# Values estimated by a neural network for possibly hypothetical materials

1. Gd7LuNb8O32 (C2), at 300 K: ML-r2SCAN phonon thermal conductivity of the isotopically pure crystal 2.66 W/mK
2. LiAg3Pr4Te8 (P-4), temperature: 300: ML-r2SCAN mean κ_lat at 300 K with no phonon–isotope scattering (r2SCAN phonon BTE) 0.72 W/mK
3. SmPO4 (I41/a): ML-r2SCAN mean κ_lat at 300 K with no phonon–isotope scattering (r2SCAN phonon BTE) 9.0 W/mK
4. GdCr2SbO6 (Pc), temp. 300 K: ML-r2SCAN phonon thermal conductivity of the isotopically pure crystal 5.2 W/mK
5. CaLa2BeZn2As2O12 (P2_1/c), temp. 300 K: ML-r2SCAN phonon thermal conductivity of the isotopically pure crystal 2.87 W/mK
6. Mg3Ni2Sn5As9P (P3m1): ML-r2SCAN mean κ_lat at 300 K with no phonon–isotope scattering (r2SCAN phonon BTE) 5.3 W/mK
7. AlSi4As (P2_1/c), temperature: 300: ML-r²SCAN+rVV10 mean κ_lat at 300 K with no phonon–isotope scattering (r2SCAN phonon BTE) 42 W/mK
8. BaY2O4 (Fd-3m): ML-r2SCAN mean κ_lat at 300 K with no phonon–isotope scattering (r2SCAN phonon BTE) 8.9 W/mK
9. CoGeO3 (Pca2_1), temperature: 300: ML-r2SCAN mean κ_lat at 300 K with no phonon–isotope scattering (r2SCAN phonon BTE) 9.7 W/mK
10. Na5TaO5 (C2/c), temp. 300 K: ML-r2SCAN phonon thermal conductivity of the isotopically pure crystal 3.06 W/mK
11. Ca5Al2In4Ga2As12 (P4_2/m), temp. 300 K: ML-r²SCAN+rVV10 phonon thermal conductivity of the isotopically pure crystal 1.48 W/mK
12. Na6O(PO4)Cl (F-43m): ML-r²SCAN+rVV10 mean κ_lat at 300 K with no phonon–isotope scattering (r2SCAN phonon BTE) 1.78 W/mK
13. InGeAsO6 (P42nm), at 300 K: ML-r2SCAN phonon thermal conductivity of the isotopically pure crystal 15.7 W/mK
14. LuTa2B4O12 (P2_1), temp. 300 K: ML-r2SCAN phonon thermal conductivity of the isotopically pure crystal 3.7 W/mK
15. Mg2TeS4 (Fdd2): ML-r²SCAN+rVV10 mean κ_lat at 300 K with no phonon–isotope scattering (r2SCAN phonon BTE) 1.96 W/mK
16. ZnGeO2 (Pca2_1), temp. 300 K: ML-r2SCAN phonon thermal conductivity of the isotopically pure crystal 5.8 W/mK
17. SrGeTeO6 (P-6c2): ML-r2SCAN mean κ_lat at 300 K with no phonon–isotope scattering (r2SCAN phonon BTE) 11.8 W/mK
18. Bi2Te2O (Pnma): ML-r²SCAN+rVV10 mean κ_lat at 300 K with no phonon–isotope scattering (r2SCAN phonon BTE) 1.14 W/mK
19. Np4Bi3BO16 (I4_1/amd): ML-r2SCAN mean κ_lat at 300 K with no phonon–isotope scattering (r2SCAN phonon BTE) 1.84 W/mK
20. TlCrSe2 (I4/mcm), temp. 300 K: ML-r²SCAN+rVV10 phonon thermal conductivity of the isotopically pure crystal 1.08 W/mK
21. CaZn3S4 (P-43m): ML-r2SCAN mean κ_lat at 300 K with no phonon–isotope scattering (r2SCAN phonon BTE) 6.2 W/mK
22. Ba2Pd3O8 (C2/m), temp. 300 K: ML-r2SCAN phonon thermal conductivity of the isotopically pure crystal 8.5 W/mK
23. TlHg3Cd3VAs3Se12 (R3), temperature: 300: ML-r²SCAN+rVV10 mean κ_lat at 300 K with no phonon–isotope scattering (r2SCAN phonon BTE) 0.305 W/mK
24. BaSnTeO6 (P-31c), at 300 K: ML-r2SCAN phonon thermal conductivity of the isotopically pure crystal 6.3 W/mK